Estimates for ideal, clean interfaces

Calculations on a film of yttrium monosilicide (010) on ditantalum nitride (10-10) with ML-r²SCAN+rVV10 yield a separation work of 2.47 J/m². With ML-r²SCAN+rVV10, we obtain for copper(111)/andalusite-structured Al2SiO5(101) (remark: this method failed a lab check: a work of adhesion's change between two substrates) an ideal work of separation (W_sep) of 0.88 J/m². Calculations on C2/c Nb2O5(100) on I4/mmm Li2CN2(101) with ML-r²SCAN+rVV10 yield a separation work of 0.78 J/m². Calculations on a film of CuAu(101) on Li2AgSb(110) with ML-r²SCAN+rVV10 (remark: this method failed a lab check: work of separation) yield a separation work of 1.73 J/m². With ML-r²SCAN+rVV10, we obtain for CuPd(110) on NiSi(111) (MnP structure) (remark: this method has passed no lab check, and failed one on pairs that react) an ideal work of separation (W_sep) of 3.54 J/m². With ML-r²SCAN+rVV10, we obtain for a film of protactinium nitride (100) on beryllium(0001) a separation work of 2.24 J/m². With ML-r²SCAN+rVV10, we obtain for Pnnm OsAs2(010) on C2/m HgCdO2(11-1) a separation work of 0.94 J/m². Calculations on a film of palladium(100) on ScNiSb(110) with ML-r²SCAN+rVV10 (remark: this method failed a lab check: work of separation) yield a separation work of 3.38 J/m². With ML-r²SCAN+rVV10, we obtain for I41/amd YSi2(101) on Pmmn Ag3Sn(001) a separation work of 1.68 J/m². With ML-r²SCAN+rVV10, we obtain for a film of BaAg2(011) on tetragonal molybdenum dioxide (101) a separation work of 1.55 J/m². Calculations on a film of cobalt digermanide (201) on NaRhO2(0001) with ML-r²SCAN+rVV10 (remark: this method failed a lab check: work of separation) yield a separation work of 0.89 J/m². With ML-r²SCAN+rVV10, we obtain for a film of HoMg(100) on rubidium fluoride (100) (remark: this method failed a lab check: work of separation) a separation work of 1.02 J/m². With ML-r²SCAN+rVV10, we obtain for CuPd(110)/Mo-terminated A15-structured trimolybdenum silicide (001) (remark: this method has passed no lab check, and failed one on pairs that react) an ideal work of separation (W_sep) of 3.68 J/m². With ML-r²SCAN+rVV10, we obtain for a film of PrPt2(110) on FeNi(001) a separation work of 3.33 J/m². Calculations on a film of BaPd(010) on tantalum oxynitride (100) with ML-r²SCAN+rVV10 (remark: this method failed a lab check: work of separation) yield a separation work of 1.26 J/m². With ML-r²SCAN+rVV10, we obtain for P6/mmm ThNi2(10-10) on I-42d CuInTe2(001) (remark: this method failed a lab check: work of separation) a separation work of 2.41 J/m². Calculations on a film of NbIr(110) on nickel diantimonide (010) with ML-r²SCAN+rVV10 yield a separation work of 2.72 J/m². With ML-r²SCAN+rVV10, we obtain for Fd-3m NdMg2(111) on P-3m1 TiS2(0001) (remark: this method failed a lab check: work of separation) a separation work of 2.45 J/m². With ML-r²SCAN+rVV10, we obtain for a film of hexagonal cobalt(10-11) on Ca2ZnN2(110) (remark: this method failed a lab check: work of separation) a separation work of 2 J/m². With ML-r²SCAN+rVV10, we obtain for a film of vanadium monoboride (010) on niobium diselenide (0001) a separation work of 2.85 J/m². Calculations on a film of lanthanum bismuthide (100) on pentaniobium trisilicide (110) with ML-r²SCAN+rVV10 yield a separation work of 1.96 J/m². With ML-r²SCAN+rVV10, we obtain for a film of nickel monoaluminide (110) on copper niobium sulfide (110) (remark: this method failed a lab check: work of separation) a separation work of 1.07 J/m². With ML-r²SCAN+rVV10, we obtain for a film of Nb2AlC(0001) on Sr2PdO3(001) (remark: this method failed a lab check: work of separation) a separation work of 2.76 J/m². Calculations on CuAu(101) on NbC(001) (rock salt structure) with ML-r²SCAN+rVV10 (remark: this method has passed no lab check, and failed one on pairs that react) yield an ideal work of separation (W_sep) of 1.95 J/m².